These calculated values have been blurred a little, so none is exact.

With the approximate DFT (r2SCAN) functional, the free energy of segregation to grain boundaries for Re in the Ru matrix (T = 800 K) works out to -0.10 eV.
The free energy of segregation to grain boundaries for Si in the W matrix (T = 900 K), according to approximate DFT (r2SCAN), is -1.64 eV.
Question: For Ru in the Ag matrix (T = 450 K), what is the free energy of segregation to grain boundaries in approximate DFT (r2SCAN)? Answer: 0.11 eV.
Property: free energy of segregation to grain boundaries; system: vanadium in the Ni matrix (T = 850 K); approximate DFT (r2SCAN) value: about -0.22 eV.
For a system consisting of Ru in hcp Co at 450 K, the approximate DFT (r2SCAN) free energy of segregation to grain boundaries is -0.16 eV.
Entry for Mn in the Pt matrix (T = 700 K): approximate DFT (r2SCAN) free energy of segregation to grain boundaries = about 0.06 eV.
For Ag in the Ti matrix (T = 750 K), the approximate DFT (r2SCAN) free energy of segregation to grain boundaries is -0.44 eV.
For a system consisting of Br in the Ir matrix (T = 400 K), the approximate DFT (r2SCAN) free energy of segregation to grain boundaries is -1.78 eV.
Our approximate DFT (r2SCAN) estimate of the free energy of segregation to grain boundaries for Cd in the Ta matrix (T = 550 K) is about -0.27 eV.
The approximate DFT (r2SCAN) result for the free energy of segregation to grain boundaries of Ba in the Ta matrix (T = 700 K) is about -1.7 eV.
What does approximate DFT (r2SCAN) give for the free energy of segregation to grain boundaries of Re in Pd at 450 K? -0.4 eV.
